Machine-learning estimates, not calculations

[ML-r²SCAN+rVV10] Pt (100)/Mo2N (101) interface: ideal work of separation = 5.5 J m-2
[ML-r²SCAN+rVV10] P (010)/RbCaF3 (110) interface: ideal work of separation = 0.3 J m-2
[ML-r²SCAN+rVV10] AlB2-type YSi2 (10-11)/Na (110) interface: ideal work of separation = 0.9 J m-2
[ML-r²SCAN+rVV10] Nb (111)/CaO (100) interface (remark: this method failed a lab check: work of separation): ideal work of separation = 1.3 J m-2
[ML-r²SCAN+rVV10] Pm-3m TaIr3(100) on Fd-3m Ge(110) (remark: this method failed a lab check: work of separation): ideal work of separation = 4.2 J m-2
[ML-r²SCAN+rVV10] Y2C (10-14)/SrTa2O6 (001) interface (remark: this method failed a lab check: work of separation): ideal work of separation = 1.9 J m-2
[ML-r²SCAN+rVV10] Re (10-10)/Pd (100) interface: ideal work of separation = 5.1 J m-2
[ML-r²SCAN+rVV10] P-6m2 TaN(11-20) on I4/mcm Mo5Ge3(110): ideal work of separation = 3.7 J m-2
[ML-r²SCAN+rVV10] LuMg (100)/BiOF (001) interface (remark: this method failed a lab check: work of separation): ideal work of separation = 1.8 J m-2
[ML-r²SCAN+rVV10] AlP (110)/RbF (100) interface: ideal work of separation = 0.3 J m-2
[ML-r²SCAN+rVV10] Cs (110)/SrRuO3 (100) interface: ideal work of separation = 1.2 J m-2
[ML-r²SCAN+rVV10] SrHfO3 (101)/CaS (100) interface: ideal work of separation = 1.8 J m-2
[ML-r²SCAN+rVV10] V6Si5 (010)/AgCoO2 (0001) interface (remark: this method failed a lab check: work of separation): ideal work of separation = 2.5 J m-2
[ML-r²SCAN+rVV10] cubic ZnS (110)/Sr3BiN (110) interface: ideal work of separation = 1 J m-2
[ML-r²SCAN+rVV10] Mo (110)/FeSn (0001) interface: ideal work of separation = 4.6 J m-2
[ML-r²SCAN+rVV10] Ca3GeO (110)/Si (111) interface: ideal work of separation = 2.1 J m-2
[ML-r²SCAN+rVV10] NdGa2 (0001)/PrCd (111) interface: ideal work of separation = 2.3 J m-2
[ML-r²SCAN+rVV10] Pm-3m Pd3Sn(110) on P63/mmc MoSe2(0001) (remark: this method failed a lab check: work of separation): ideal work of separation = 1.3 J m-2
[ML-r²SCAN+rVV10] ZrH2 (112)/Mg2Sn (111) interface (remark: this method failed a lab check: work of separation): ideal work of separation = 1.5 J m-2
[ML-r²SCAN+rVV10] V2AlC (0001)/hexagonal C (0001) interface: ideal work of separation = 1.8 J m-2
[ML-r²SCAN+rVV10] YMg (110)/ZnSiO3 (110) interface (remark: this method failed a lab check: work of separation): ideal work of separation = 2.2 J m-2
[ML-r²SCAN+rVV10] Fm-3m Au(111) on Im-3m Li(110): ideal work of separation = 2.4 J m-2
[ML-r²SCAN+rVV10] BaAg2 (112)/TmIn3 (110) interface: ideal work of separation = 1.6 J m-2
[ML-r²SCAN+rVV10] Er (0001)/tetragonal ZrO2 (101) interface (remark: this method failed a lab check: work of separation): ideal work of separation = 2.3 J m-2
[ML-r²SCAN+rVV10] Ti (0001)/Nb3Te4 (10-10) interface: ideal work of separation = 2.5 J m-2
[ML-r²SCAN+rVV10] P-3m1 TiTe2(0001) on Pmmn CuTe(001): ideal work of separation = 0.3 J m-2
[ML-r²SCAN+rVV10] V5Si3 (100)/Ta4N5 (001) interface: ideal work of separation = 3.6 J m-2
[ML-r²SCAN+rVV10] Ga (100)/BaMg2P2 (0001) interface (remark: this method failed a lab check: work of separation): ideal work of separation = 1.1 J m-2
[ML-r²SCAN+rVV10] SrSn2As2 (0001)/hexagonal CdS (0001)A interface (remark: this method failed a lab check: work of separation): ideal work of separation = 0.5 J m-2
[ML-r²SCAN+rVV10] interface between Hf (0001) and Ni2Si (101) (Co2Si structure) (remark: this method has passed no lab check, and failed one on pairs that react): ideal work of separation = 4.5 J m-2
[ML-r²SCAN+rVV10] R-3m PtCoO2(01-12) on P63/mmc Nb2GaC(10-10): ideal work of separation = 2.2 J m-2
[ML-r²SCAN+rVV10] Nb3Te4 (10-10)/NdCd (100) interface: ideal work of separation = 1.9 J m-2